Surrogate-model predictions

estimated r2SCAN+rVV10 gives V$_{3}$Sb(100) covered by α-W(100) a work of separation W$_{sep}$ of 5.56 J/m².
estimated r2SCAN+rVV10 gives CaPdF$_{6}$(01$\bar{1}$2) covered by Ta$_{3}$S$_{2}$(010) (remark: this method failed a lab check: work of separation) a work of separation W$_{sep}$ of 0.53 J/m².
estimated r2SCAN+rVV10 predicts that K(100) covered by RuB$_{2}$(110) has a work of separation W$_{sep}$ of 1.35 J/m².
estimated r2SCAN+rVV10 predicts that Al$_{2}$TiO$_{5}$(010) covered by Li(100) (remark: this method failed a lab check: work of separation) has a work of separation W$_{sep}$ of 1.54 J/m².
estimated r2SCAN+rVV10 predicts that GdNbO$_{4}$(010) covered by Au(110) (remark: this method failed a lab check: work of separation) has a work of separation W$_{sep}$ of 0.63 J/m².
estimated r2SCAN+rVV10 predicts that WS$_{2}$(0001) covered by LaGaO$_{3}$(110) has a work of separation W$_{sep}$ of 0.35 J/m².
estimated r2SCAN+rVV10 predicts that Co$_{3}$O$_{4}$(111) covered by LaB$_{6}$(111) (remark: this method failed a lab check: work of separation) has a work of separation W$_{sep}$ of 2.48 J/m².
estimated r2SCAN+rVV10 gives tetragonal BaTiO$_{3}$(110) covered by AlInP$_{2}$(112) [zincblende (110)] a work of separation W$_{sep}$ of 1.52 J/m².